Estimates from a network trained on simulations for real and hypothetical materials

LaZrSbO6 (space group P312, #149) was studied in ML-PBE0, where its static dielectric constant equals 17.5.
melt-quenched amorphous Ge14As22Te64 was studied in an ML model of a learned potential, where its density equals 5.29 g/cm³.
MgNiCl4 (space group Imma, #74) was studied in ML-r2SCAN+U+rVV10 (remark: without LO-TO splitting), where its highest zone-center phonon equals 343 cm-1.
Within ML-r2SCAN, a (111) slab of Zr6Co7Cu16 (space group Fm-3m, #225) is found to have an adsorption energy of H by r2SCAN of -1.03 eV.
melt-quenched amorphous Si0.85Ti0.1Al0.05O1.64N0.224 was studied in ML-r2SCAN (remark: a learned potential made the glass), where its estimated gap with tail states equals 2.52 eV.
Rh6AgZn (space group P4/mmm, #123) was studied in ML-r2SCAN, where its formation energy equals 0.02 eV/atom.
Within ML-r2SCAN, Sb at infinite dilution in osmium (space group Pm-3n, #223) is found to have a heat of solution from its element of 2.35 eV.
Within ML-r2SCAN, Ba3MgNb2Cd2NiO12 (space group Pmmn, #59) is found to have a mean linear thermal expansion at 300 K of 10.9 ppm/K.
Within ML-r2SCAN+rVV10, Rb2BiPuTe4 (space group P2/m, #10) is found to have a formation energy of -1.09 eV/atom.
C16H16N4O6W2 (space group P-1, #2) was studied in ML-r2SCAN+rVV10, where its hole mass equals 7.8 m_e.
Within ML-r2SCAN, a (001) slab of KAgZrTe3 (space group P2_1/m, #11) is found to have an ionization potential of 4.39 eV.
Within ML-r2SCAN, Y3TaB7 (space group Cmcm, #63) is found to have an estimated band gap of 0.00 eV.